Approximate values from a learned model for materials that may not exist (not first-principles results).

[ML-HSE06+SOC] In0.3125Al0.0625Ga0.625As0.6875Sb0.3125/Ge on GaAs(110) (remark: this method failed a lab check): E_v(In0.3125Al0.0625Ga0.625As0.6875Sb0.3125) - E_v(Ge) = 0.0 eV
[ML-HSE06+SOC] InAlN (In fraction 0.25)/InGaN (In fraction 0.25) heterostructure grown on In0.375Al0.625N(0001) (remark: this method failed a lab check): E_v(In0.25Al0.75N) - E_v(In0.25Ga0.75N) = -0.4 eV
[ML-HSE06+SOC] aluminum arsenide/Hg0.1875Zn0.8125Se0.625Te0.375 heterostructure grown on InP(110) (remark: this method failed a lab check): E_v(AlAs) - E_v(Hg0.1875Zn0.8125Se0.625Te0.375) = 0.0 eV
[ML-HSE06+SOC] gallium arsenide/Ga0.125Al0.875As0.75Sb0.25 heterostructure grown on GaAs(001) (remark: this method failed a lab check): E_v(GaAs) - E_v(Ga0.125Al0.875As0.75Sb0.25) = 0.0 eV